ML-r2SCAN+rVV10 predicts that Bi1 Rb1 S1 Te1 (#14) has an estimated energy band gap of 1.44 eV.

ML-r2SCAN meta-GGA predicts that Ga1 Ir1 Ni6(10-11) surface (#187) has a surface energy per unit area of 2.19 J/m².

ML-r2SCAN meta-GGA gives N31 Ti24(131) surface (#65) a workfunction of 4.25 eV.

ML-r2SCAN meta-GGA gives Au2 La1(10-11) surface (#191) a workfunction of 3.24 eV.